Surrogate-model predictions

Li(110)/Mo-terminated Mo$_3$Si(001) was studied in ML-estimated r2SCAN+rVV10 (remark: this method has passed no lab check, and failed one on pairs that react), where its work of separation equals 2.12 J/m². orthorhombic LaRh(001) on a tetragonal LaCuOSe(102) substrate was studied in ML-estimated r2SCAN+rVV10 (remark: this method failed a lab check: work of separation), where its work of separation equals 1.53 J/m². cubic BaNbO$_3$(110) on a ζ-Fe2N-type V$_2$C(110) substrate was studied in ML-estimated r2SCAN+rVV10, where its work of separation equals 2.83 J/m². Within ML-estimated r2SCAN+rVV10, cubic Fe$_3$O$_4$(100) on a tetragonal ThOSe(001) substrate (remark: this method failed a lab check: work of separation) is found to have a work of separation of 1 J/m².